Every entry in this file is a machine-learned estimate of what the listed functional would return, not a calculated or measured result. Some random noise has been added.

The predicted pair stabilization energy (energy saved by combining two neutral defects into a neutral complex) for the H_i defect directly beside the Na_Si substitutional defect in Si (Fd-3m), using estimated HSE06, is 2.3 eV.
Estimated HSE06 puts the capture energy (drop in energy on adding one neutral interstitial to the neutral cluster) for the defect in silicon made by adding Ag at an interstitial site to a vacancy whose nearest neighbours include three Sn at 2.62 eV.
We consider a vacant site bordered by one S in substitutional positions in Si after capturing one Zr atom in an interstitial position (remark: all defects neutral), for which the estimated HSE06 binding energy of the added interstitial is about 2.8 eV.
The estimated HSE06 data give the pair binding energy (neutral charge states, negative if unbound) for a substitutional Na atom with one Cu atom in an interstitial position as its nearest neighbour in silicon as 2.44 eV.
The estimated HSE06 prediction for the defect-pair binding energy of Zn on the Ge sublattice adjacent to a single Ca atom replacing Ge in germanium (remark: all defects neutral) is 1.6 eV.
For the AsTe3V cluster in Si, the overall cluster binding energy (all species neutral, positive when more stable than the fully separated parts) at the estimated HSE06 level of theory is 10.4 eV.
System: one Mn atom in an interstitial position trapped by the vacancy-centred Be4V cluster in germanium; functional: estimated HSE06; interstitial trapping energy (energy before capture minus energy after, neutral charge states throughout): 2.0 eV.
This section concerns the defect in Si (Fd-3m) made by adding interstitial Na to a vacancy whose nearest neighbours include three Se (remark: all defects neutral), whose incremental interstitial binding energy in estimated HSE06 is 2.5 eV.
Checked the estimated HSE06 interstitial-to-cluster binding energy for interstitial Nb held at the InV complex in germanium (remark: all defects neutral) and got about 2.32 eV.
With the estimated HSE06 functional, the attachment energy (one extra neutral interstitial joining a neutral cluster, positive if bound) for a single Cu interstitial held at a vacant site bordered by four Al in substitutional positions in Si works out to 1.8 eV.
The estimated HSE06 prediction for the overall cluster binding energy (all species neutral, positive when more stable than the fully separated parts) of the vacancy-dopant cluster Ge2B2V in Si is about 2.48 eV.
Modelling the vacancy-centred Zn2Ga2V cluster in Ge with estimated HSE06, one finds that the total binding energy (fully separated minus clustered, neutral charge states throughout) is about 2.7 eV.
Result for a defect pair in Ge with Ta at an interstitial site next to a single Au atom replacing Ge, estimated HSE06 level, defect binding energy (pair and separate parts all uncharged, positive means bound): about 1.8 eV.
With the estimated HSE06 functional, the binding energy of the added interstitial for an interstitial Pt atom bound to a vacant site bordered by one P in substitutional positions in Ge (remark: all defects neutral) works out to about 3.98 eV.
For SiGe (F-43m) with substitutional P on the Ge site sitting right next to the N-on-Ge substitution (remark: all defects neutral), the binding energy at the estimated HSE06 level of theory is 1.2 eV.
Based on estimated HSE06, the sequential binding energy (energy with which the preformed neutral cluster holds one further neutral interstitial) for one H atom in an interstitial position bound to the dopant-decorated vacancy Se2V in germanium is estimated at about 2.1 eV.
We consider one Nb atom in an interstitial position directly beside B at a site normally held by Ge in Ge (Fd-3m), for which the estimated HSE06 pair binding strength (energy by which the neutral pair lies below its separate neutral constituents) is about 1.5 eV.
Note that the estimated HSE06 neutral-interstitial binding energy for H at an interstitial site bound to a dopant-vacancy complex of composition C3V in Ge (Fd-3m) is 3.4 eV.
